Datasheet — NaCa3Br7
ML-estimated thermal conductivity ........ 0.83 W/(m K)